ML-r²SCAN+U gives Ba2BiGaO5 in Pbcm a mh* along c of 5.5 mₑ.